{"formula": "(1-10) GdHo2Ru3O9 surface", "sg": "P-1", "case": "from the bulk band edges", "xc": "ML-r2SCAN meta-GGA", "remark": "4f levels left out", "E_vac − E_VBM [eV]": 4.44}